# Neural-network predictions for real and hypothetical materials (not simulated directly)

compound & functional & remark & result \\
\hline
a-HfO2-Ta2O5-Y2O3-SiO2 (13.7 mol% Ta2O5, 11.2 mol% Y2O3 and 5 mol% SiO2, balance HfO2) & ML-r2SCAN+rVV10 & a learned potential made the glass & density 8.20 g/cm³ \\
V2H/6H-SiC(0001) metal-semiconductor junction & ML-r²SCAN & - & interface energy 1.32 J/m² \\